Estimates, from a fitted model

ML-estimated phononic thermal conductivity [W/(m K)]:
niobium tantalum sulfide (Nb0.18Ta0.82S2), 10
TeS3, 1.9
CeGeTe3, 1.1
TiSeO, 3.8
silver copper phosphide (Ag2CuP) (space group Cmcm, no. 63), 1.0
cobalt palladium germanide (CoPd0.97Ge0.03), 5.9
ReTeSe, 10
cadmium copper sulfide (CdCu2S2), 1.3
intermetallic Ca5In2Bi6 (space group Pbam, no. 55), 0.9
Ba0.92Fe4As0.1204Sb11.9196, 1.9
mercury gallium aluminum telluride (HgGaAlTe4), 1.2
SiSb6Ru, 2.1
calcium gallium oxide (CaGaO3), 5.6
Yb2ZnSb2, 1.2
intermetallic SnRu2W, 5.0
intermetallic Al3Ru, 4.5
copper indium aluminum telluride (CuIn0.7Al0.3Te2), 3.7
aluminum calcium gallium selenide (AlCa5GaSe8), 1.0
LuNi0.97Co0.03Sb, 5.2
cadmium zinc arsenide (CdZn2As2), 1.0
GeP10Ag4, 1.8
intermetallic DyCu7.4Ga4.6, 2.2
lutetium iron cobalt nitride (LuFe0.88Co0.12N), 8
dysprosium silver telluride (DyAgTe2), 0.76